formula	symmetry	functional	ρλ along the most favorable axis [×10⁻¹⁶ Ω m²]
tetragonal strontium tin antimonide Sr8Sn5Sb	I-4	ML-r²SCAN	50
Ni7SnSi2	I4/mmm	ML-r²SCAN	11
orthorhombic Sc-Fe-W compound ScFe5W6	Immm	ML-r²SCAN	12
monoclinic Sr-Pt-Mg compound Sr3Pt2Mg3	C2/m	ML-r²SCAN	18